Machine-learning estimates, not calculations

Within ML-predicted HSE06 hybrid DFT, a pair made of P on the Cd site and F in an interstitial position in cubic cadmium telluride is found to have a binding energy (positive if they attract) (P_Cd(+1) + F_i(-1) → P_Cd–F_i(0)) of 0.58 eV.
A pair made of Sc on the Zn site and Na in an interstitial position in zinc-blende ZnSe was studied in ML-estimated HSE06 hybrid DFT, where its binding energy (positive if they attract) (Sc_Zn(+1) + Na_i(+1) → Sc_Zn–Na_i(+2)) equals -0.32 eV.